Surrogate-model predictions for real and hypothetical materials.

ZrRhMn<sub>5</sub> [C2] was studied in ML-DFT (r2SCAN), where its bulk modulus equals 94 GPa.
Na2ZnGeO4 [Pc] was studied in ML-r2SCAN+rVV10, where its bulk modulus equals 80 GPa.
Within ML-DFT (r2SCAN), Ni<sub>6</sub>Al<sub>2</sub>C [Fm-3m] is found to have a bulk modulus of 214 GPa.
Within ML-DFT (r2SCAN), LaPd<sub>6</sub>Si<sub>3</sub> [Pnma] is found to have a bulk modulus of 147 GPa.
W3SiC2 [P63/mmc] was studied in ML-DFT (r2SCAN), where its bulk modulus equals 306 GPa.
Within ML-DFT (r2SCAN), TaRuCoPd [Pmmm] is found to have a bulk modulus of 239 GPa.
Within ML-DFT (r2SCAN), ScCo<sub>2</sub>BC [Cmcm] is found to have a bulk modulus of 220 GPa.
Within ML-r2SCAN+rVV10, Zr<sub>3</sub>Ga<sub>2</sub> [P4/mbm] is found to have a bulk modulus of 122 GPa.